Machine-learning estimates, not calculations

Task: estimate the ML-HSE06 hybrid DFT result for a Cl–Al defect pair (Cl<sub>C</sub>–Al<sub>C</sub>) in cubic diamond (C).
Answer: binding energy of the complex (> 0 is attractive) for neutral defects 5.12 eV

Task: estimate the estimated HSE06 hybrid DFT result for a H–O defect pair (H<sub>i</sub>–O<sub>Hf</sub>) in HfZrO<sub>4</sub> (space group Pc) (an ordered alloy).
Answer: binding energy of the complex (> 0 is attractive) for n-type limit, E<sub>F</sub> = E<sub>c</sub> 0.78 eV

Q: What does ML-estimated HSE06 hybrid DFT give for a H–P defect pair (H<sub>i</sub>–P<sub>Si</sub>) in diamond cubic Si?
A: The binding energy of the complex (> 0 is attractive) for P<sub>Si</sub> (q = +1) + H<sub>i</sub> (q = -1) -> (P<sub>Si</sub>-H<sub>i</sub>) (q = 0) is 0.95 eV.

Task: estimate the ML-estimated HSE06 hybrid DFT result for S on O's site next to interstitial O in monoclinic ZrO2 (space group P21/c).
Answer: binding energy of the complex (> 0 is attractive) for neutral defects 1.53 eV